Learned estimates of DFT results (not calculations).

formula & space group & functional & result \\
\hline
KIn2SnF11 & P2_1, monoclinic & ML-r2SCAN & DOS effective mass md* of the conduction band 0.60 mₑ \\
Rb6Au2ICl3 & C2/m, monoclinic & ML-r2SCAN+rVV10 & vibrational free energy F_vib at T = 600 K -282 meV/atom \\